Estimated by a model fitted to DFT

crystal & space group & system & functional & remark & result \\
\hline
monoclinic hafnium zirconate & Pc & pair made of Sc substituting for Hf and Cu substituting for Zr (Sc_Hf–Cu_Zr), compositionally ordered alloy & ML-predicted hybrid DFT (HSE06) & shallow levels aren't counted & (1-/2-) charge transition level above the VBM 1.37 eV \\
o-hafnium(IV) oxide & Pca2₁ & pair made of Fe substituting for Hf and Ca substituting for Hf (Fe_Hf–Ca_Hf) & ML-estimated hybrid DFT (HSE06) & shallow levels aren't counted & (2-/3-) charge transition level above the VBM 1.82 eV \\
4H-SiC & P63mc & S on C's site next to interstitial Co & surrogate hybrid DFT (HSE06) & shallow levels aren't counted & (2+/1+) charge transition level above the VBM 1.55 eV \\
wurtzite gallium mononitride & P6₃mc & pair made of F substituting for N and As substituting for N (F_N–As_N) & ML-estimated hybrid DFT (HSE06) & shallow levels aren't counted & (2+/0) charge transition level above the VBM 2.37 eV \\
monoclinic zirconium(IV) oxide & P2₁/c & pair made of Sn substituting for Zr and Lu substituting for Zr (Sn_Zr–Lu_Zr) & surrogate hybrid DFT (HSE06) & shallow levels aren't counted & (0/1-) charge transition level above the VBM 0.65 eV \\
wurtzite aluminium nitride & P6₃mc & pair made of Ga substituting for N and Fe substituting for Al (Ga_N–Fe_Al) & estimated hybrid DFT (HSE06) & shallow levels aren't counted & (3+/2+) charge transition level above the VBM 1.27 eV \\